Machine-learning estimates, not calculations

Task: estimate the ML-estimated HSE06 result for Mo_i migration in tetragonal zirconium dioxide (q = +2).
Answer: migration barrier 1.88 eV

Q: What does ML-r2SCAN give for Fe migration by the vacancy mechanism in HfO2 (Pca21) (polar orthorhombic, on Hf's site, paired with a vacancy of Hf, charge 0)?
A: The migration barrier is 3 eV.